Machine-learning estimates, not calculations

{"compound": "SiC", "space_group": "P63mc", "system": "N_Si–V_Si pair, q = +2, 4H", "method": "estimated HSE06", "migration barrier [eV]": 7.28}